Estimates for ideal, clean interfaces

Calculations on Cd(0001) on WSi2(101) (molybdenum disilicide structure) with ML-r2SCAN+rVV10 (remark: this method has passed no lab check, and failed one on pairs that react) yield a work of interfacial separation per unit area of 1.51 J m⁻². Calculations on AuZn (100) covered by Cu (111) with ML-r2SCAN+rVV10 yield an interface separation energy of 2.99 J m⁻². Calculations on CaO (100) covered by LaS (100) with ML-r2SCAN+rVV10 (remark: this method failed a lab check: work of separation) yield an interface separation energy of 0.6 J m⁻². Calculations on CdP2 (110) covered by CoSi2 (110) with ML-r2SCAN+rVV10 (remark: this method failed a lab check: work of separation) yield an interface separation energy of 1.55 J m⁻². With ML-r2SCAN+rVV10, we obtain for NiB (010) covered by Co2B (110) an interface separation energy of 4.2 J m⁻². With ML-r2SCAN+rVV10, we obtain for monoclinic Ga2O3 (100) covered by CuAl2 (101) (remark: this method failed a lab check: work of separation) an interface separation energy of 0.98 J m⁻². With ML-r2SCAN+rVV10, we obtain for Fm-3m NiSi2(111) on P21/c As2S3(010) (remark: this method failed a lab check: work of separation) an interface separation energy of 0.53 J m⁻². Calculations on I4/mcm Co2B(101) on P63/mcm Hf5Al3N(10-11) with ML-r2SCAN+rVV10 yield an interface separation energy of 4.12 J m⁻². With ML-r2SCAN+rVV10, we obtain for Y2Ti2O7 (100) covered by MoSi2 (001) (remark: this method failed a lab check: work of separation) an interface separation energy of 1.65 J m⁻². Calculations on a film of Ba (110) on Sr-terminated orthorhombic perovskite-structured SrSnO3 (010) with ML-r2SCAN+rVV10 (remark: this method failed a lab check: a work of adhesion's change between two substrates) yield a work of interfacial separation per unit area of 1.07 J m⁻². Calculations on Fddd TiSi2(111) on P6/mmm LaGa2(0001) with ML-r2SCAN+rVV10 yield an interface separation energy of 2.6 J m⁻². Calculations on Ag3PO4 (100) covered by CoO (100) with ML-r2SCAN+rVV10 yield an interface separation energy of 1.15 J m⁻². Calculations on Nb2B3 (010) covered by Ti8C5 (01-15) with ML-r2SCAN+rVV10 yield an interface separation energy of 4.38 J m⁻². Calculations on NaMgF3 (101) covered by Sr4As2O (001) with ML-r2SCAN+rVV10 yield an interface separation energy of 0.58 J m⁻². With ML-r2SCAN+rVV10, we obtain for Pm-3m PrCd(111) on P63/mmc Ta2AlC(0001) an interface separation energy of 3.06 J m⁻². With ML-r2SCAN+rVV10, we obtain for R-3m MoB2(10-14) on Im-3m K(100) an interface separation energy of 1.2 J m⁻².